Surrogate-model predictions

formula & system & method & result \\
\hline
3C-SiC & silver at a silicon site paired with a copper atom at an interstitial site & ML-estimated HSE06 & Fermi-level-dependent binding energy at the conduction band's bottom 2.13 eV \\
HfO2 & diffusing N interstitials [-1], polar orthorhombic & surrogate r2SCAN & long-range migration barrier 0.86 eV \\